{"formula": "crystalline TlMo on amorphous ZrO2 with 2 O/nm² between them", "xc": "ML-r²SCAN", "remark": "a learned potential made the glass; this method failed a lab check", "effective work function [eV]": 4.21}
{"formula": "Fe2MnV(110) surface", "sg": "Fm-3m", "xc": "an ML model of the study of adsorption in HSE06+D4 (starting from r2SCAN's structures)", "E_ads of COOH (HSE06+D4) [eV]": -2.29}
{"formula": "Ag4Ca2Mn5O15", "sg": "Imm2", "xc": "ML-r2SCAN+U", "remark": "without LO-TO splitting", "ω_max(Γ) [cm⁻¹]": 664}
{"formula": "Li(110) on MoSi2(001) (molybdenum disilicide structure)", "xc": "ML-r2SCAN+rVV10", "remark": "this method failed a lab check", "work of separation W_sep [J/m^2]": 2.32}
{"formula": "Se3TiZn2", "sg": "C2/m", "case": "at a temperature of 300 K", "xc": "ML-r²SCAN", "monoisotopic lattice thermal conductivity [W m-1 K-1]": 3.5}
{"formula": "In0.3125Ga0.6875As0.8125P0.1875/GaAs0.8125P0.1875 heterojunction on InP(110)", "xc": "ML-HSE06 + spin-orbit coupling", "remark": "this method failed a lab check", "conduction band step from In0.3125Ga0.6875As0.8125P0.1875 to GaAs0.8125P0.1875 [eV]": 0.06}
{"formula": "amorphous hafnium aluminum silicon oxynitride (Hf0.75Al0.14Si0.11O0.791N0.76)", "xc": "ML-r2SCAN+rVV10", "remark": "a learned potential made the glass", "E-modulus [GPa]": 165}
{"formula": "CaC2O4", "sg": "C2/m", "case": "Se on Ca's site, in the growth that favours it most", "xc": "ML-r2SCAN with HSE06 band edges", "remark": "further charges may be stable", "formation energy (E_F = E_g/2) [eV]": 1.75}
{"formula": "NbNiO6V(010) surface", "sg": "Pc", "xc": "ML-r²SCAN", "ionization energy [eV]": 7.32}
{"formula": "La3PTe2", "sg": "C2/m", "xc": "ML-r2SCAN+rVV10", "E_form [eV atom⁻¹]": -1.90}
{"formula": "Bi2O5Sr2(001) surface", "sg": "Ima2", "case": "from the bulk band edges", "xc": "ML-r²SCAN", "ionization energy [eV]": 4.07}
{"formula": "CuSb2Tm", "sg": "P4/nmm", "case": "Cu–Tm antisite pair, charge: 0", "xc": "ML-r²SCAN", "E_f (close antisite pair) [eV]": 2.77}
{"formula": "Rh7Sc16Ti6", "sg": "Fm-3m", "case": "neutral vacancy on the Sc sublattice (VSc), Sc-rich", "xc": "ML-r²SCAN", "energy of formation [eV]": 1.39}
{"formula": "BiPt2Y5", "sg": "I4/mcm", "xc": "ML-r²SCAN", "average linear thermal expansion coefficient at 300 K [ppm/K]": 13.7}
{"formula": "KNiPaS3", "sg": "Cmcm", "case": "S vacancy migration, ion charge: -2, path: the easiest", "xc": "ML-r2SCAN+rVV10 on a learned potential's paths", "migration energy [eV]": 1.17}
{"formula": "bismuth scandate/calcium titanate heterojunction on LaAl0.5Sc0.5O3(001)", "xc": "an ML model of a dielectric-dependent hybrid + spin-orbit coupling", "remark": "this method failed a lab check", "conduction band step from BiScO3 to CaTiO3 [eV]": -0.58}
{"formula": "NbRu2(010) surface", "sg": "Cmme", "xc": "ML-r²SCAN", "electron work function [eV]": 4.49}
{"formula": "CoLaPdZn4", "sg": "P3m1", "xc": "ML-r²SCAN", "Drude plasma frequency [eV]": 2.85}
{"formula": "LiAsTe2", "sg": "C2/m", "case": "(201) surface", "xc": "ML-r2SCAN+rVV10", "γ_surf [J/m^2]": 0.30}
{"formula": "amorphous Si91Mg9 oxynitride with 6% N", "xc": "ML-r²SCAN", "remark": "a learned potential made the glass", "formation energy per atom [eV atom⁻¹]": -2.76}
{"formula": "amorphous silicon boron oxynitride (Si0.81B0.19O0.799N0.737)", "xc": "ML-r²SCAN", "remark": "a learned potential made the glass", "low-frequency dielectric constant": 5.58}
{"formula": "Ag4IrPd", "sg": "C2/c", "xc": "ML-r²SCAN", "Drude plasma frequency [eV]": 4.48}
{"formula": "Pm-3m rubidium auride oxide (110)/Fm-3m lithium bromide (110) interface, lattice match 2", "xc": "ML-r2SCAN+rVV10 with HSE06 band edges", "valence band step from LiBr to Rb3AuO [eV]": 3.79}
{"formula": "amorphous yttrium silicon lanthanum oxynitride (Y0.47Si0.4La0.13O1.3N0.266)", "xc": "ML-r²SCAN", "remark": "a learned potential made the glass", "predicted E_gap (incl. tail states) [eV]": 3.59}